Machine-learning estimates, not calculations

Pnma FeB(001) on Pm-3m HoTl(111)
functional: surrogate r2SCAN+rVV10
work of separation W_sep: 2.73 J m⁻²

Ti2O(10-10) deposited on TaB2(10-12)
functional: surrogate r2SCAN+rVV10
work of separation W_sep: 5.16 J m⁻²

Sr4As2O(101) deposited on CaMg2Sb2(10-11)
functional: surrogate r2SCAN+rVV10
work of separation W_sep: 1.18 J m⁻²

P-6m2 NbN(10-10) on P42/mnm MgTa2O6(100)
functional: surrogate r2SCAN+rVV10
remark: this method failed a lab check: work of separation
work of separation W_sep: 0.59 J m⁻²

Pm-3m ScPt3(111) on Fm-3m KH(100)
functional: surrogate r2SCAN+rVV10
remark: this method failed a lab check: work of separation
work of separation W_sep: 1.02 J m⁻²

P21/m TaS3(10-1) on Fm-3m Ni(111)
functional: surrogate r2SCAN+rVV10
work of separation W_sep: 1.57 J m⁻²

hexagonal NbN(10-10) deposited on Cu3Al(021)
functional: surrogate r2SCAN+rVV10
work of separation W_sep: 1.96 J m⁻²

SrSn(010) deposited on monoclinic MoO2(100)
functional: surrogate r2SCAN+rVV10
work of separation W_sep: 1.35 J m⁻²

Nb3Au(100) deposited on ScBO3(10-14)
functional: surrogate r2SCAN+rVV10
remark: this method failed a lab check: work of separation
work of separation W_sep: 1.34 J m⁻²

body-centered cubic W(100) deposited on CdTe(110)
functional: surrogate r2SCAN+rVV10
remark: this method failed a lab check: work of separation
work of separation W_sep: 2.16 J m⁻²

LaAsTe(100) deposited on tetragonal PbTiO3(100)
functional: surrogate r2SCAN+rVV10
work of separation W_sep: 1.38 J m⁻²

CoAl(110) in contact with antifluorite-type Li2O(110)
functional: surrogate r2SCAN+rVV10
remark: this method failed a lab check: a work of adhesion's change between two substrates
work of separation W_sep: 1.3 J m⁻²

Ho(10-10) deposited on V(110)
functional: surrogate r2SCAN+rVV10
work of separation W_sep: 3.26 J m⁻²

AuZn(100) deposited on cubic C(111)
functional: surrogate r2SCAN+rVV10
remark: this method failed a lab check: work of separation
work of separation W_sep: 2.82 J m⁻²

Nb5Si3(100) deposited on YAg(110)
functional: surrogate r2SCAN+rVV10
work of separation W_sep: 2.77 J m⁻²

Ibam Ba2ZnSb2(010) on Fm-3m NaF(100)
functional: surrogate r2SCAN+rVV10
work of separation W_sep: 0.38 J m⁻²

Ti3O(0001) deposited on YAg(111)
functional: surrogate r2SCAN+rVV10
work of separation W_sep: 3.13 J m⁻²

In(101) deposited on BaAgP(10-12)
functional: surrogate r2SCAN+rVV10
remark: this method failed a lab check: work of separation
work of separation W_sep: 1.03 J m⁻²

MgAu(110) deposited on SiS2(110)
functional: surrogate r2SCAN+rVV10
remark: this method failed a lab check: work of separation
work of separation W_sep: 0.28 J m⁻²

ZrTe3(001) deposited on FeB(110)
functional: surrogate r2SCAN+rVV10
work of separation W_sep: 1.16 J m⁻²

Pm-3m ScRh3(100) on I41/a SrWO4(001)
functional: surrogate r2SCAN+rVV10
remark: this method failed a lab check: work of separation
work of separation W_sep: 1.45 J m⁻²

F-43m GaP(100) on F-43m AlAs(100)
functional: surrogate r2SCAN+rVV10
work of separation W_sep: 2.3 J m⁻²

NbSe2(0001) deposited on SrHCl(001)
functional: surrogate r2SCAN+rVV10
remark: this method failed a lab check: work of separation
work of separation W_sep: 0.23 J m⁻²

Pd2B(101) deposited on K3As(10-10)
functional: surrogate r2SCAN+rVV10
remark: this method failed a lab check: work of separation
work of separation W_sep: 1.2 J m⁻²

Ce(001) on Ga2O3(0001) (corundum structure)
functional: surrogate r2SCAN+rVV10
remark: this method failed a lab check: a work of adhesion's change between two substrates
work of separation W_sep: 2.61 J m⁻²

Re(0001) on ReO3(110) (rhenium trioxide structure)
functional: surrogate r2SCAN+rVV10
remark: this method has passed no lab check, and failed one on pairs that react
work of separation W_sep: 1.56 J m⁻²

P-31m CdAs2O6(10-10) on P63/mmc BaNiO3(11-20)
functional: surrogate r2SCAN+rVV10
work of separation W_sep: 1.2 J m⁻²

Sm2O2S(01-11) deposited on t-ZrO2(001)
functional: surrogate r2SCAN+rVV10
work of separation W_sep: 1.28 J m⁻²

ZnSnP2(100) deposited on SrSnO3(010)
functional: surrogate r2SCAN+rVV10
work of separation W_sep: 1.01 J m⁻²

Nb21S8(100) deposited on TbN(100)
functional: surrogate r2SCAN+rVV10
remark: this method failed a lab check: work of separation
work of separation W_sep: 2.45 J m⁻²

NiGe(001) deposited on triclinic HfZrO4(101) [baddeleyite (-101)]
functional: surrogate r2SCAN+rVV10
remark: this method failed a lab check: work of separation
work of separation W_sep: 1.32 J m⁻²

Cu2CdSiTe4(001) deposited on BaSnO3(110)
functional: surrogate r2SCAN+rVV10
work of separation W_sep: 0.78 J m⁻²